# Approximate values from a learned model (not first-principles results)

At the ML-r2SCAN level, amorphous Ta73Ni15P12 oxide (remark: a learned potential made the glass) shows a dielectric constant κ (static) of 15.5.